Values estimated by a neural network for real and hypothetical materials (not first-principles results):

Formula & Symmetry & Case & Method & Upper cut-off frequency enclosing 90% of the integrated spectral thermal conductivity κ(ω) [cm⁻¹] \\
\hline
monoclinic Ge$_2$SeO & P2$_1$/m & absolute temperature 300 K & ML-r²SCAN+rVV10 & 129 \\